Estimated by a model fitted to DFT

We ran ML-r2SCAN+rVV10 on K3As(0001) on top of MnPS3(001) and found that its interface separation energy is 0.5 J/m2.
When TbZn(111) on top of FeNi3(111) is calculated with ML-r2SCAN+rVV10, the interface separation energy is 3.41 J/m2.
When P4/mmm NbRu(111) on Cmcm TiSi2(001) is calculated with ML-r2SCAN+rVV10, the interface separation energy is 4.1 J/m2.
We ran ML-r2SCAN+rVV10 on I41/amd YSi2(001) on Pnma LaInO3(100) (remark: this method failed a lab check: work of separation) and found that its interface separation energy is 1.52 J/m2.
When MoB2(10-11) on top of NdSe(100) is calculated with ML-r2SCAN+rVV10, the interface separation energy is 2.31 J/m2.
When the Cr(110)–PbWO4(001) (scheelite type) interface is calculated with ML-r2SCAN+rVV10 (remark: this method failed a lab check: a work of adhesion's change between two substrates), the work of interfacial separation per unit area is 1.73 J/m2.
When Bi(01-12) on top of NbIr(100) is calculated with ML-r2SCAN+rVV10, the interface separation energy is 2.69 J/m2.
We ran ML-r2SCAN+rVV10 on SrPd2(100) on top of TaP(103) and found that its interface separation energy is 2.43 J/m2.
When Co2MnSn(111) on top of YMg(110) is calculated with ML-r2SCAN+rVV10, the interface separation energy is 3.48 J/m2.
When Ti3AlC2(0001) on top of Ta2AlC(0001) is calculated with ML-r2SCAN+rVV10, the interface separation energy is 5.54 J/m2.
When IrSi(010) on top of LaCd(111) is calculated with ML-r2SCAN+rVV10, the interface separation energy is 3.23 J/m2.
We ran ML-r2SCAN+rVV10 on TmTl(110) on top of RbBr(100) (remark: this method failed a lab check: work of separation) and found that its interface separation energy is 0.44 J/m2.